Estimated by a model fitted to DFT

ZrSiO4 (I41/amd), C_Zr-Mg_Zr complex by ML-estimated HSE06 (remark: shallow levels aren't counted) => energy of the -1/-2 transition above the valence band top 1.5 eV
monoclinic ZrO2, nearest-neighbour configuration of substitutional Ta on the Zr site and the S-on-O substitution by ML-estimated HSE06 (remark: shallow levels aren't counted) => ε(0/-1) − E_V 4.91 eV
monoclinic HfO2, first-neighbour pair formed by substitutional Ba on the Hf site and a vacant Hf site by ML-HSE06 (remark: shallow levels aren't counted) => 0/-2 ionization level above the VBM 1.79 eV
HfZrO4 (Pc), first-neighbour pair formed by Ge at a site normally held by Hf and one Sr atom in place of a host Hf atom, an ordered alloy by ML-HSE06 (remark: shallow levels aren't counted) => ε(+1/0) referenced to the valence band edge 0.65 eV